Machine-learning estimates, not calculations

At the ML-estimated r2SCAN+rVV10 level, tetragonal CuAl₂(101) on orthorhombic InS(100) (remark: this method failed a lab check: work of separation) shows a work of separation of 1 J/m².